Compound & Method & Remark & Young's modulus (Y) [GPa] \\
\hline
amorphous scandium barium oxide (Sc₀.₈₉Ba₀.₁₁O₁.₄₄₅) & ML-r2SCAN+rVV10 & a learned potential made the glass & 115 \\
Ti-Si-As metallic glass (26 at.% Si and 11 at.% As, balance Ti) & ML-r2SCAN+rVV10 & a learned potential made the glass & 148 \\
a-S-Sb-Se-Te (26 at.% Sb, 16 at.% Se and 15 at.% Te, balance S) & ML-r2SCAN+rVV10 & a learned potential made the glass & 19.5 \\
amorphous zirconium tantalum silicon titanium oxide (Ta/(Zr+Ta+Si+Ti) = 0.33, Si/(Zr+Ta+Si+Ti) = 0.13, Ti/(Zr+Ta+Si+Ti) = 0.1) & ML-r2SCAN+rVV10 & a learned potential made the glass & 106 \\
amorphous Te24As19Se57 & ML-r2SCAN+rVV10 & a learned potential made the glass & 15.3 \\
a-Te-S-Ge-Ag (33 at.% S, 25 at.% Ge and 8 at.% Ag, balance Te) & ML-r2SCAN+rVV10 & a learned potential made the glass & 24.8 \\
amorphous Hf56N37H7 at 2.609 g/cm³ & ML-r2SCAN+rVV10 & a learned potential made the glass & 221 \\
amorphous B91H9 at 2.526 g/cm³ & ML-r2SCAN+rVV10 & a learned potential made the glass & 417 \\